Neural-network predictions for possibly hypothetical materials:

Calculations on SrAgScTe3 (space group P21/m) (at 300 K) with ML-r2SCAN+rVV10 yield a lattice thermal diffusivity of 0.83 mm²/s.

Calculations on Cl₃PSr₃ (space group Pm-3m) with ML-r2SCAN+rVV10 and r2SCAN yield a highest polar longitudinal frequency of 288 cm-1.

Calculations on Ag₉InMg₂ (space group P4/mmm) with ML-DFT (r2SCAN) yield a reflectance (633 nm) of 88.0 %.

With ML-DFT (r2SCAN), we obtain for C₆HfMg₃N₈S₃Zn (space group P312) a minimum lattice thermal conductivity of 0.97 W/(m K).